Surrogate-model predictions:

[ML-r²SCAN] AgIn5PdTl3Y2 (P-1): cohesive energy with spin-orbit coupling = 2.93 eV/atom
[ML-r²SCAN] Mg2NSb2Ti2 (I4/mmm): cohesive energy with spin-orbit coupling = 4.04 eV/atom
[ML-r²SCAN+rVV10] In3KTe5Zr2 (P-6m2): cohesive energy with spin-orbit coupling = 3.59 eV/atom
[ML-r²SCAN] HfNbP2 (P63mc): cohesive energy with spin-orbit coupling = 6.00 eV/atom
[ML-r²SCAN] Ni5W7 (Cmmm): cohesive energy with spin-orbit coupling = 6.30 eV/atom
[ML-r²SCAN+rVV10] Cu2In2La (P4/nmm): cohesive energy with spin-orbit coupling = 3.82 eV/atom
[ML-r²SCAN] Cs2SiSe3 (P6/mmm): cohesive energy with spin-orbit coupling = 3.34 eV/atom
[ML-r²SCAN] Ag2La8Ni (C2/m): cohesive energy with spin-orbit coupling = 3.89 eV/atom
[ML-r²SCAN] Pt8Ru2Sb (Imm2): cohesive energy with spin-orbit coupling = 5.14 eV/atom
[ML-r²SCAN] Ca4MnPtSr2 (Amm2): cohesive energy with spin-orbit coupling = 2.79 eV/atom
[ML-r²SCAN] Ti2TaMgN5 (P21): cohesive energy with spin-orbit coupling = 6.20 eV/atom
[ML-r²SCAN+rVV10] Sc2GeTe4 (Cmcm): cohesive energy with spin-orbit coupling = 4.00 eV/atom
[ML-r²SCAN] MnNb8 (I4/mmm): cohesive energy with spin-orbit coupling = 5.98 eV/atom
[ML-r²SCAN+rVV10] GeHgTe3 (P21/c): cohesive energy with spin-orbit coupling = 2.31 eV/atom
[ML-r²SCAN] AgCu4Ge (Amm2): cohesive energy with spin-orbit coupling = 3.61 eV/atom
[ML-r²SCAN] Sr4La2Ti2Zn3WO18 (P1): cohesive energy with spin-orbit coupling = 5.80 eV/atom
[ML-r²SCAN+rVV10] AgNb2S4 (P3m1): cohesive energy with spin-orbit coupling = 5.23 eV/atom
[ML-r²SCAN] Rh5RuSc6 (Cmmm): cohesive energy with spin-orbit coupling = 5.74 eV/atom
[ML-r²SCAN] CaCdMn (Pnma): cohesive energy with spin-orbit coupling = 2.35 eV/atom
[ML-r²SCAN] Bi2CaGaO6 (R3): cohesive energy with spin-orbit coupling = 4.24 eV/atom
[ML-r²SCAN] BaInO6RaSb (F-43m): cohesive energy with spin-orbit coupling = 4.85 eV/atom
[ML-r²SCAN] IrSn2Sr (Cmcm): cohesive energy with spin-orbit coupling = 4.17 eV/atom
[ML-r²SCAN] Ag3AlPd4 (I4/mmm): cohesive energy with spin-orbit coupling = 3.93 eV/atom
[ML-r²SCAN+rVV10] AgCl4NbS (C2): cohesive energy with spin-orbit coupling = 3.81 eV/atom